Estimated by a model fitted to DFT

Within ML-r2SCAN+rVV10, a Ta<sub>2</sub>Se<sub>3</sub>(10-1)/tin(100) junction is found to have a work of separation per unit area of 0.49 J/m^2.